All results below come from a machine-learned surrogate that estimates what the named method would give; none is a calculation or measurement. Some random noise has been added.

Our surrogate r²SCAN+rVV10 estimate of the work of separation (relaxed, with the impurity staying on whichever surface gives the lower energy) for the Sn(100)/TaN(110) (rock salt type) boundary decorated with sulfur impurities at 1.1e15 cm⁻² (remark: this method has passed no lab check, and failed one on pairs that react) is about 1.3 J m⁻².
Turning to a monovacancy with three N substituted in its first shell in α-Ge after capturing an extra molybdenum atom between lattice sites, the surrogate HSE trap binding energy (last interstitial only, all species neutral, positive if trapped) amounts to 3.3 eV.
Within surrogate HSE, the association energy (positive if bound) for neutral defects for Mn on Si's site next to Zn on Ge's site in zinc-blende SiGe (F-43m, an ordered alloy) comes to 0.6 eV.
The surrogate r²SCAN result for the bulk-to-interface segregation energy of selenium at a site normally held by Si at the boundary between Si(001) and a film of Al2O3 (remark: an idealized interface; a learned potential made the glass) is -3.0 eV.
For a system consisting of a vacancy of Si next to interstitial Zn in 4H-SiC (P63mc), the surrogate HSE binding energy (positive if they attract) (between neutral defects) is 9.3 eV.
For an extra sulfur atom between lattice sites at the interface between Sr and Si(001) (remark: an idealized interface), the interface segregation energy (referenced to the dopant inside the semiconductor, negative if the best interface site attracts it) at the surrogate r²SCAN level of theory is -6.13 eV.
